Values estimated by a neural network for possibly hypothetical materials

ML-DFT (r2SCAN) run on Cu₂Hf₂O₅ (P2₁/c), T = 300 K finished: lattice thermal conductivity κ_pure of isotopically pure material = 3 W/m-K